Estimates for ideal, clean interfaces

| Formula | Theory | Remark | W_sep [J m-2] |
|---|---|---|---|
| V2C(110) (Pbcn)/Ni3S2(21-31) (R32) | estimated r2SCAN+rVV10 | - | 4.13 |
| TaN-terminated ε-Fe2N-type Ta2N(10−11)/CuZn(110) interface | estimated r2SCAN+rVV10 | this method has passed no lab check, and failed one on pairs that react | 2.5 |